Surrogate-model predictions for materials that may not exist.

We ran ML-r²SCAN on orthorhombic barium yttrium oxide [Pnma] and found that its mean linear thermal expansion at 300 K is 9.7 ppm/K.
When tetragonal YMg$_{3}$CoSi$_{3}$Pd$_{13}$ [P$\bar{4}$m2] is calculated with ML-r²SCAN, the mean linear thermal expansion at 300 K is 12.6 ppm/K.